# Properties predicted by machine learning for materials that may not exist (not simulated directly)

According to ML-DD-RSH-CAM, Mg on In's site in InNbO4 [P2/c] (remark: further charges may be stable) has a (0/-) CTL above the VBM of 1.73 eV.
At the ML-hybrid DFT (HSE06) level, a vacant N site in chalcopyrite BeGeN₂ (remark: further charges may be stable) shows a (0/-) CTL above the VBM of 3.79 eV.
At the ML-r²SCAN+rVV10 with HSE06 band edges level, a C atom occupying an As lattice site in magnesium tin arsenide (MgSnAs₂) [No. 122] (remark: further charges may be stable) shows a (0/-) CTL above the VBM of 0.04 eV.
According to ML-hybrid DFT (HSE06), a N atom occupying an O lattice site in SnHPO₄ [No. 14] (remark: further charges may be stable) has a (0/-) CTL above the VBM of 0.97 eV.